Surrogate-model predictions

As substituting for In paired with an I atom occupying an O site in bixbyite In2O3 (space group Ia-3) was studied in ML-predicted HSE06, where its binding energy for all-neutral constituents equals 0.79 eV.

Within ML-HSE06, a complex of a single Sn atom replacing Si and one Nb atom in place of a host Si atom at nearest-neighbour separation in alpha-quartz SiO2 (space group P3221) (remark: shallow levels aren't counted) is found to have a +1/0 thermodynamic level (from VBM) of 4.39 eV.

Within ML-estimated HSE06, a single Ga atom replacing As immediately neighbouring Mn substituting for Ga in zinc-blende GaAs (remark: shallow levels aren't counted) is found to have a transition level above valence band (0/-1) of 0.5 eV.

Within ML-predicted HSE06, Al occupying one Mo site and substitutional Nb on the Mo site on neighbouring sites in 2H-MoS2 (space group P63/mmc) is found to have a neutral complex dissociation energy of -0.09 eV.

Vacancy-mediated K diffusion in SiC (space group F-43m) (3C, on C's site, paired with a vacancy of C, charge -2) was studied in estimated r2SCAN, where its energy barrier for diffusion (excluding formation) equals 4.46 eV.

Within ML-estimated HSE06, Br on the O sublattice immediately neighbouring the P_Hf substitutional defect in HfO2 (space group Pca21) is found to have a pair binding energy at total charge +4 of 0.78 eV.

Ta in interstitial configuration [+2] in BAs (space group F-43m) (zinc-blende) was studied in estimated r2SCAN, where its migration barrier equals 2.82 eV.

Within surrogate HSE06, a single Si atom replacing S paired with one Li atom in an interstitial position at nearest-neighbour distance in zinc-blende ZnS (remark: shallow levels aren't counted) is found to have a thermodynamic charge transition level (0/-1) from the valence band of 1.51 eV.

The nearest-neighbour pair of the Ga-on-Si substitution and the Al_Si substitutional defect in diamond cubic Si (space group Fd-3m) was studied in ML-estimated HSE06 (remark: shallow levels aren't counted), where its transition level below conduction band (-1/-2) equals 0.29 eV.

Within surrogate HSE06, the B_Ca-Mo_Ca complex in CaF2 (space group Fm-3m) is found to have a binding energy (positive if they attract) (B_Ca(-2) + Mo_Ca(-1) → B_Ca–Mo_Ca(-3)) of 1.27 eV.

Mo on Ga's site next to Y on Ga's site in In0.5Ga0.5As, with In and Ga in alternate (001) planes (the real alloy is mostly random) was studied in ML-HSE06 (remark: shallow levels aren't counted), where its transition level above valence band (+1/0) equals 0.5 eV.

Li on Al's site next to interstitial Ni in α-Al2O3 was studied in ML-HSE06 (remark: shallow levels aren't counted), where its CBM-referenced depth of ε(0/-1) equals 4.16 eV.

The +1 state of Lu on interstitial sites in YOF (rhombohedral) was studied in ML-predicted r2SCAN, where its migration barrier equals 1.99 eV.

Diffusing Re interstitials, q = +2 in Ga2O3 (β-phase) was studied in ML-r2SCAN, where its kinetic barrier to long-range diffusion equals 1.11 eV.

Sr on Zr's site next to W on Zr's site in HfZrO4 (space group Pc) (an ordered alloy) was studied in ML-estimated HSE06, where its binding energy with the Fermi level at the conduction band's bottom equals -0.73 eV.

Migration of the vanadium interstitial in rutile GeO2 (+2 charge state) was studied in ML-r²SCAN, where its migration barrier equals 1.18 eV.

Within ML-predicted r2SCAN, Cu atom at an interstitial site in charge state 0 in germanium is found to have a migration barrier of 0.13 eV.

Within ML-HSE06, I on the O site next to a C interstitial in wurtzite ZnO is found to have a binding energy for I_O(+1) + C_i(0) → I_O–C_i(+1) of 0.05 eV.

Within estimated HSE06, a Cd_B substitution next to nitrogen on the boron site in hexagonal BN is found to have a binding energy at E_F = mid-gap of 1.37 eV.

Substitutional W on the Zr site immediately neighbouring Li at a site normally held by Zr in monoclinic ZrO2 was studied in surrogate HSE06 (remark: shallow levels aren't counted), where its distance of the -1/-2 level below the conduction band equals 1.56 eV.

Hf migration by the vacancy mechanism in C (space group Fd-3m) (diamond-cubic, on C's site, paired with a vacancy of C, charge -1) was studied in estimated HSE06, where its kinetic barrier to long-range diffusion equals 9.01 eV.

Within surrogate HSE06, Ca at a site normally held by Sn as a nearest neighbour of the Be_i defect in rutile SnO2 is found to have a binding energy for Ca_Sn(0) + Be_i(+2) → Ca_Sn–Be_i(+2) of 0.93 eV.

Within ML-r2SCAN, interstitial Mo atoms in the +4 charge state in anatase TiO2 is found to have a migration barrier of 1.72 eV.

Within estimated HSE06, the H_i-Ni_i pair in bulk 2H-WSe2 (remark: shallow levels aren't counted) is found to have a +1/0 ionization level above the VBM of 1.08 eV.

Nb replacing a Ga atom next to a Sb_Zn substitution in InGaZnO4 (space group P2/m) (an ordered alloy) was studied in estimated HSE06, where its binding energy with pair and constituents neutral equals -0.25 eV.

Within estimated HSE06, the Sn_Ge-O_i pair in SiGe, ordered as zinc blende (the real alloy is random) is found to have a E_B (neutral) of 0.02 eV.

Within surrogate HSE06, a complex of N replacing an As atom and an extra, interstitial N atom in zinc-blende AlAs (space group F-43m) (remark: shallow levels aren't counted) is found to have a 0/-1 ionization level above the VBM of 0.76 eV.

The interstitial Sn atom in charge state +4 in zinc-blende ZnSe was studied in estimated r2SCAN, where its rate-limiting migration barrier equals 1.53 eV.

Within ML-HSE06, Sn substituting for Hf next to Ti on the Hf site in HfSiO4 (space group I41/amd) is found to have a binding energy of the neutral pair of -0.02 eV.

A Ge atom occupying a Cu site paired with substitutional P on the O sublattice in cuprite Cu2O was studied in ML-predicted HSE06, where its binding energy (positive if they attract) (Fermi level at the valence band's top) equals 0.52 eV.

The Se-on-O substitution with a single C interstitial as its nearest neighbour in zircon-type ZrSiO4 was studied in ML-estimated HSE06 (remark: shallow levels aren't counted), where its +4/+2 transition level relative to the CBM (downward) equals 3.83 eV.

Co(i) in charge state +2 in rhombohedral LiTaO3 was studied in surrogate r2SCAN, where its kinetic barrier to long-range diffusion equals 1.43 eV.